Properties predicted by machine learning for materials that may not exist (not calculations).

ML-HSE06 with spin-orbit coupling where it matters, over all directions gives Li32Ca8Y8Sb21As3 (#5) an electron band mass of 0.49 m_e.
ML-r2SCAN meta-GGA gives KCr2HgO7 (#146) an electron band mass of 5.7 m_e.
ML-r2SCAN+U predicts that SrPa3(P2O7)2 (#14) has an electron band mass of 20.9 m_e.
ML-r2SCAN+rVV10 gives LuNp2H6Br3NCl5 (#15) an electron band mass of 20.3 m_e.
ML-r2SCAN meta-GGA gives KPuO4 (C2/c) an electron band mass of 4.2 m_e.
ML-r2SCAN+rVV10 gives Ca2MnBiAs (#9) an electron band mass of 0.90 m_e.
ML-r2SCAN+rVV10 predicts that O7H9Tc (#15) has an electron band mass of 12.3 m_e.
ML-r2SCAN+rVV10 gives C10H16N6S (#2) an electron band mass of 6.0 m_e.
ML-r2SCAN meta-GGA gives Fr2Cs2ZrPbF8 (#14) an electron band mass of 0.76 m_e.
ML-r2SCAN+rVV10 gives TlInI2 (Amm2) an electron band mass of 0.30 m_e.
ML-r2SCAN meta-GGA gives TlCdAlF6 (#74) an electron band mass of 1.15 m_e.
ML-r2SCAN meta-GGA gives MnFe2TiO6 (#146) an electron band mass of 5.8 m_e.
ML-HSE06 with spin–orbit coupling gives YInSe2 (#160) an electron band mass of 0.57 m_e.
ML-r2SCAN+U gives KMoO(PO4)Cl (#129) an electron band mass of 9.1 m_e.
ML-r2SCAN meta-GGA predicts that Ba3WO6 (#14) has an electron band mass of 0.92 m_e.
ML-r2SCAN+U predicts that K7Cr2Fe9O23 (#15) has an electron band mass of 19.3 m_e.
ML-r2SCAN+rVV10 gives BaCaZnSe3 (#160) an electron band mass of 0.37 m_e.
ML-r2SCAN+rVV10 predicts that Cs2Tl2CuBiCl8 (#2) has an electron band mass of 0.71 m_e.
ML-r2SCAN meta-GGA gives Zn3MnSe4 (#215) an electron band mass of 0.177 m_e.
ML-r2SCAN+U predicts that Cu3LuF9 (Cc) has an electron band mass of 21.7 m_e.
ML-r2SCAN meta-GGA gives Mg6Cu4B5Cl5O15 (#167) an electron band mass of 11.0 m_e.
ML-r2SCAN+rVV10 predicts that Ge15H16O2 (#4) has an electron band mass of 0.90 m_e.
ML-HSE06 with spin-orbit coupling where it matters predicts that Zr2SnO6 (Pc) has an electron band mass of 0.99 m_e.
ML-r2SCAN meta-GGA gives K2Sr(TiO3)2 (#166) an electron band mass of 2.09 m_e.